Machine-learning estimates, not calculations

Q: What does ML-hybrid DFT (HSE06) give for the magnesium–carbon complex (Mg$_{Al}$–C$_{O}$) in theta-alumina (remark: shallow levels aren't counted)?
A: The transition level above valence band (+4/+3) is 0.65 eV.

Task: estimate the estimated hybrid DFT (HSE06) result for the carbon–silver complex (C$_{O}$–Ag$_{Ti}$) in anatase titanium dioxide (remark: shallow levels aren't counted).
Answer: transition level above valence band (+3/+1) 2.78 eV

Task: estimate the estimated hybrid DFT (HSE06) result for the potassium–sulfur complex (K$_{i}$–S$_{O}$) in monoclinic hafnium oxide (remark: shallow levels aren't counted).
Answer: transition level above valence band (+3/+1) 1.85 eV

Q: What does ML-hybrid DFT (HSE06) give for Na on In's site next to Si on Zn's site in InGaZnO4 (space group P2/m) (an ordered alloy) (remark: shallow levels aren't counted)?
A: The transition level above valence band (+2/+1) is 0.03 eV.